1. LiAg$_{3}$Sc$_{4}$S$_{8}$ (space group R$\bar{3}$m), Ag self-interstitial (Ag$_\text{i}$), at the chemical potential limit most favorable to the defect: ML-r²SCAN with HSE06 band edges (remark: further charges may be stable) energy of defect formation with the Fermi level at the gap centre 0.9 eV